# Surrogate-model predictions for known or invented materials (not calculations)

CdP$_{2}$ (P4$_{3}$2$_{1}$2), hydrogen in an interstitial position (H$_\text{i}$), in the growth that favours it most
functional: ML-r2SCAN with HSE06 band edges
remark: further charges may be stable
formation energy in the 0 charge state with the Fermi level at the valence band maximum: 2.24 eV

TeSe (P1), hydrogen substituting for selenium (HSe), in the growth that favours it most
functional: ML-r2SCAN+rVV10 with HSE06 band edges
remark: further charges may be stable
formation energy in the 0 charge state with the Fermi level at the valence band maximum: 1.98 eV

BaGeSiS$_{4}$ (P2$_{1}$/m), fluorine substituting for sulfur (FS), in the growth that favours it most
functional: ML-r2SCAN+rVV10 with HSE06 band edges
remark: further charges may be stable
formation energy in the 0 charge state with the Fermi level at the valence band maximum: 1.74 eV

Sc$_{2}$Te$_{2}$Se (Fdd2), tellurium-on-selenium antisite defect (TeSe), in the growth that favours it most
functional: ML-r2SCAN+rVV10 with HSE06 band edges
remark: further charges may be stable
formation energy in the 0 charge state with the Fermi level at the valence band maximum: -0.01 eV

Cd$_{2}$SnGeP$_{4}$ (I$\bar{4}$), indium substituting for cadmium (InCd), in the growth that favours it most
functional: ML-r2SCAN with HSE06 band edges
remark: further charges may be stable
formation energy in the 0 charge state with the Fermi level at the valence band maximum: 0.74 eV

Ba$_{3}$Nb$_{2}$O$_{2}$(PO$_{4}$)$_{4}$ (P$\bar{1}$), hydrogen in an interstitial position (H$_\text{i}$), in the growth that favours it most
functional: ML-r2SCAN with HSE06 band edges
remark: further charges may be stable
formation energy in the 0 charge state with the Fermi level at the valence band maximum: 1.15 eV

ordered Mg$_{0.5}$Hg$_{0.5}$Te (P3m1), mercury-on-magnesium antisite defect (HgMg), in the growth that favours it most
functional: ML-r2SCAN+rVV10 with HSE06 band edges
remark: further charges may be stable
formation energy in the 0 charge state with the Fermi level at the valence band maximum: -0.01 eV

ordered Ba$_{0.25}$Sr$_{0.75}$O (Cmmm), lanthanum substituting for strontium (LaSr), in the growth that favours it most
functional: ML-r2SCAN with HSE06 band edges
remark: further charges may be stable
formation energy in the 0 charge state with the Fermi level at the valence band maximum: 0.33 eV

InSeCl (Pnnm), cobalt substituting for indium (CoIn), in the growth that favours it most
functional: ML-r2SCAN+rVV10 with HSE06 band edges
remark: further charges may be stable
formation energy in the 0 charge state with the Fermi level at the valence band maximum: 1.20 eV

BaUCuAs$_{3}$ (Cmcm), arsenic-on-barium antisite defect (AsBa), in the growth that favours it most
functional: ML-r2SCAN+rVV10 with HSE06 band edges
remark: further charges may be stable
formation energy in the 0 charge state with the Fermi level at the valence band maximum: 1.99 eV

BaNbSbO6 (P-31c), Ca on Nb's site, in the growth that favours it most
functional: ML-r2SCAN with HSE06 band edges
remark: further charges may be stable
formation energy in the 0 charge state with the Fermi level at the valence band maximum: 4.39 eV

BiGaS$_{3}$ (P2$_{1}$/c), gallium-on-bismuth antisite defect (GaBi), in the growth that favours it most
functional: ML-r2SCAN+rVV10 with HSE06 band edges
remark: further charges may be stable
formation energy in the 0 charge state with the Fermi level at the valence band maximum: 1.01 eV

MoTe$_{2}$ (P6$_{3}$/mmc), rhenium substituting for molybdenum (ReMo), in the growth that favours it most
functional: ML-r2SCAN+rVV10 with HSE06 band edges
remark: further charges may be stable
formation energy in the 0 charge state with the Fermi level at the valence band maximum: 1.04 eV

Ba3SiO5 (I4/mcm), Al on Si's site, in the growth that favours it most
functional: ML-r2SCAN with HSE06 band edges
remark: further charges may be stable
formation energy in the 0 charge state with the Fermi level at the valence band maximum: 0.73 eV

InSiTe (R-3m), N on Te's site, in the growth that favours it most
functional: ML-r2SCAN+rVV10 with HSE06 band edges
remark: further charges may be stable
formation energy in the 0 charge state with the Fermi level at the valence band maximum: 3.27 eV

PtSi$_{3}$P$_{2}$ (P1), phosphorus-site vacancy (VP), in the growth that favours it most
functional: ML-r2SCAN with HSE06 band edges
remark: further charges may be stable
formation energy in the 0 charge state with the Fermi level at the valence band maximum: 2.54 eV

CuBe$_{2}$NbS$_{4}$ (I$\bar{4}$2m), niobium-on-beryllium antisite defect (NbBe), in the growth that favours it most
functional: ML-r2SCAN with HSE06 band edges
remark: further charges may be stable
formation energy in the 0 charge state with the Fermi level at the valence band maximum: 2.38 eV

Ag2VO2(AsO4) (P-1), interstitial H, in the growth that favours it most
functional: ML-r2SCAN with HSE06 band edges
remark: further charges may be stable
formation energy in the 0 charge state with the Fermi level at the valence band maximum: 1.15 eV

ZnWO$_{3}$F$_{2}$ (Cmcm), chlorine substituting for oxygen (ClO), in the growth that favours it most
functional: ML-r2SCAN with HSE06 band edges
remark: further charges may be stable
formation energy in the 0 charge state with the Fermi level at the valence band maximum: 1.55 eV

Ge$_{4}$Se$_{9}$ (Pca2$_{1}$), arsenic substituting for selenium (AsSe), in the growth that favours it most
functional: ML-r2SCAN+rVV10 with HSE06 band edges
remark: further charges may be stable
formation energy in the 0 charge state with the Fermi level at the valence band maximum: 1.47 eV

ordered BaSe$_{0.5}$S$_{0.5}$ (R$\bar{3}$m), chlorine substituting for sulfur (ClS), in the growth that favours it most
functional: ML-r2SCAN+rVV10 with HSE06 band edges
remark: further charges may be stable
formation energy in the 0 charge state with the Fermi level at the valence band maximum: 0.27 eV

MgCO$_{3}$ (R$\bar{3}$c), palladium in an interstitial position (Pd$_\text{i}$), in the growth that favours it most
functional: ML-r2SCAN with HSE06 band edges
remark: further charges may be stable
formation energy in the 0 charge state with the Fermi level at the valence band maximum: 6.15 eV

stannite-type CuZn$_{2}$GaS$_{4}$, hydrogen in an interstitial position (H$_\text{i}$), in the growth that favours it most
functional: ML-r2SCAN with HSE06 band edges
remark: further charges may be stable
formation energy in the 0 charge state with the Fermi level at the valence band maximum: 2.59 eV

MgZnSn$_{2}$As$_{4}$ (I$\bar{4}$), copper substituting for tin (CuSn), in the growth that favours it most
functional: ML-r2SCAN+rVV10 with HSE06 band edges
remark: further charges may be stable
formation energy in the 0 charge state with the Fermi level at the valence band maximum: 1.98 eV

ZnTe (P6$_{3}$mc), thulium substituting for zinc (TmZn), in the growth that favours it most
functional: ML-r2SCAN with HSE06 band edges
remark: further charges may be stable
formation energy in the 0 charge state with the Fermi level at the valence band maximum: 2.50 eV

Sr2CoAlO5 (Ima2), La on Sr's site, in the growth that favours it most
functional: ML-r2SCAN with HSE06 band edges
remark: further charges may be stable
formation energy in the 0 charge state with the Fermi level at the valence band maximum: 0.58 eV

SrCaSn (Pnma), Dy on Sr's site, in the growth that favours it most
functional: ML-r2SCAN with HSE06 band edges
remark: further charges may be stable
formation energy in the 0 charge state with the Fermi level at the valence band maximum: 0.59 eV

BaThGeSe2S3 (C2), Al on Ge's site, in the growth that favours it most
functional: ML-r2SCAN with HSE06 band edges
remark: further charges may be stable
formation energy in the 0 charge state with the Fermi level at the valence band maximum: 0.96 eV

AgHg$_{2}$AlTe$_{4}$ (I$\bar{4}$2m), aluminum-on-mercury antisite defect (AlHg), in the growth that favours it most
functional: ML-r2SCAN with HSE06 band edges
remark: further charges may be stable
formation energy in the 0 charge state with the Fermi level at the valence band maximum: 0.58 eV

Mg$_{3}$GeO (Pm$\bar{3}$m), lanthanum substituting for magnesium (LaMg), in the growth that favours it most
functional: ML-r2SCAN with HSE06 band edges
remark: further charges may be stable
formation energy in the 0 charge state with the Fermi level at the valence band maximum: 2.03 eV

CaTi$_{2}$O$_{5}$ (Pnma), oxygen self-interstitial (O$_\text{i}$), in the growth that favours it most
functional: ML-r2SCAN with HSE06 band edges
remark: further charges may be stable
formation energy in the 0 charge state with the Fermi level at the valence band maximum: 1.91 eV

Ca$_{3}$Zn$_{4}$SnN$_{6}$ (P$\bar{3}$m1), chromium substituting for nitrogen (CrN), in the growth that favours it most
functional: ML-r2SCAN with HSE06 band edges
remark: further charges may be stable
formation energy in the 0 charge state with the Fermi level at the valence band maximum: 4.29 eV